trigonal AgScSe2 (10-12)/tetragonal InGaP2 (100) [zincblende (110)] junction | ML-r²SCAN+rVV10 (remark: this method failed a lab check) | work of separation per unit area 1.0 J m⁻²
hexagonal Cr2AlC (0001)/hexagonal BeO (10-10) junction | ML-r²SCAN+rVV10 (remark: this method failed a lab check) | work of separation per unit area 1.5 J m⁻²
hexagonal K3Bi (10-10)/hexagonal Be (10-11) junction, coincidence cell 4 | ML-r²SCAN+rVV10 (remark: this method failed a lab check) | work of separation per unit area 0.8 J m⁻²
P-3m1 PtSe2(0001) on P63mc BeO(10-10) | ML-r²SCAN+rVV10 (remark: this method failed a lab check) | work of separation per unit area 0.4 J m⁻²